Learned estimates of DFT results for real and hypothetical materials.

Calculations on WC (P6̄m2) with ML-r2SCAN, quasi-harmonic to first order yield a r2SCAN-calculated average linear thermal expansivity at T = 300 K of 4 ppm/°C.
Calculations on La₈Mg₃NiPt₄O₆ (Pm3̄m) with ML-r²SCAN yield a plasma frequency ωp of 3.3 eV.
With ML-r2SCAN+rVV10 with HSE06 band edges, we obtain for tungsten carbide (101̄0) deposited on cesium hydride (100) (remark: this method failed a lab check) an n-type Schottky barrier of 2.7 eV.
Calculations on Cl on O's site in BaZn2Si2O7 (Cmcm) with ML-r2SCAN with HSE06 band edges (remark: further charges may be stable) yield a charge-state transition level (+/0) referenced to the VBM of 4.6 eV.
Calculations on Mg₄Nb₂O₉ (P6₅22) with ML-r²SCAN yield an incompressibility of 149 GPa.
With ML-r2SCAN+rVV10, we obtain for Ga₂Sn₃Te₂Se₆ (P2₁/m) a predicted band gap of 0.0 eV.
Calculations on Bi3Zr on amorphous HfO2 with ML-r²SCAN (remark: a learned potential made the glass; this method failed a lab check) yield an effective work function of 3.9 eV.
Calculations on PtSO4 (Im-3m) with ML-r²SCAN yield an electronic dielectric constant of 3.5.